Surrogate-model predictions for possibly hypothetical materials (not first-principles results):

When Li6PS5I (Cc) is calculated with ML-r2SCAN, the hole mass is 2.09 m_e. When K2AgMnH6 (P-3m1) is calculated with ML-r2SCAN, the hole mass is 5.3 m_e. When cesium scandium zirconium sulfide (Cs2Sc2ZrS6) (C2/m) is calculated with ML-r2SCAN, the hole mass is 0.77 m_e. When Cs4BeSnAs2H2 (Cm) is calculated with ML-r2SCAN+rVV10, the hole mass is 1.09 m_e. When Ba5Al2SiS10 (P-31c) is calculated with ML-r2SCAN+rVV10, the hole mass is 2.15 m_e. We ran ML-r2SCAN+rVV10 on Te3MoW4S8O8 (P3m1) and found that its hole mass is 1.16 m_e. We ran ML-r2SCAN+U on La2Zn2O5 (Pnma) and found that its hole mass is 0.97 m_e. We ran ML-r2SCAN on sodium beryllium uranium nitride (Na4BeU3N8) (R-3m) and found that its hole mass is 2.17 m_e. When yttrium uranium plutonium oxide (Y2UPuO8) (Pmmm) is calculated with ML-r2SCAN, the hole mass is 2.93 m_e. When Ca2CdPN (P-1) is calculated with ML-r2SCAN, the hole mass is 0.56 m_e. We ran ML-r2SCAN+U on K2UCl5F (Cm) and found that its hole mass is 27.0 m_e. We ran ML-r2SCAN+rVV10 on sodium americium thallium bromide (Na6AmTlBr12) (Cmcm) and found that its hole mass is 6.3 m_e. We ran ML-r2SCAN on Zr2MoO4(AsO4)2 (Pbcn) and found that its hole mass is 10.5 m_e. When InGa3Te4 (P63mc) is calculated with ML-r2SCAN+rVV10, the hole mass is 0.304 m_e. We ran ML-r2SCAN+rVV10 on MgAl6Zn2S12 (I4/mmm) and found that its hole mass is 1.18 m_e. When Y2CrSbO7 (Imma) is calculated with ML-r2SCAN+U, the hole mass is 2.28 m_e. When FeAsO4·2H2O (P21/c) is calculated with ML-r2SCAN+U, the hole mass is 7.8 m_e. When MgNbOsIn intermetallic (F-43m) is calculated with ML-r2SCAN, the hole mass is 0.56 m_e. We ran ML-r2SCAN+rVV10 on silver thorium bromide (Ag2ThBr6) (P21/c) and found that its hole mass is 3.14 m_e. We ran ML-r2SCAN+rVV10 on C9H6I2O (P-1) and found that its hole mass is 4.0 m_e. When lithium aluminum molybdate (P-1) is calculated with ML-r2SCAN+rVV10, averaged at 300 K, the mean hole mass is 8.9 mₑ. We ran ML-r2SCAN on Ca2GdNbO6 (R3) and found that its hole mass is 4.8 m_e. We ran ML-r2SCAN+rVV10, averaged at 300 K on C14H14CuIN2O2 (Pc) and found that its mean hole mass is 6.7 mₑ. We ran ML-r2SCAN+rVV10 on RbBa3BeInGeCl6 (Pc) and found that its hole mass is 1.15 m_e.